Please note that all values here are machine-learned estimates of the indicated method's results, not actual calculations or measurements. Some random noise has been added.

The ML-predicted HSE06 E_bind (energy released on pairing) for neutral defects for the Si_La–Li_i pair in hexagonal La2O3 (P-3m1) is 0.2 eV.
The ML-predicted HSE06 data give the binding energy (positive if they attract) (between neutral defects) for a vacancy of C next to Mn on Si's site in 4H-SiC (P63mc) as about 3.06 eV.
For one Sn atom in place of a host Si atom at the interface between Sb (arsenic type) and SiGe(100) (remark: an idealized interface), we find the ML-predicted r2SCAN energy of segregation (dopant at the optimal interface site minus dopant in the semiconductor) to be -0.4 eV.
Q: What is the ML-predicted HSE06 complex binding energy (positive means attraction) for neutral pair from neutral constituents for P on In's site next to Re on In's site in bixbyite In2O3 (Ia-3)? A: about -0.81 eV.
In the ML-predicted r2SCAN description of an extra H atom between lattice sites sitting between the ZrSi film and the Ge(110) surface (remark: an idealized interface), the dopant segregation energy is -0.81 eV.
Density functional theory with ML-predicted HSE06 puts the binding energy for neutral defects (energy cost of separating the pair) for Mn on Si's site next to vanadium on Ge's site in zinc-blende SiGe (F-43m, an ordered alloy) at 2.7 eV.
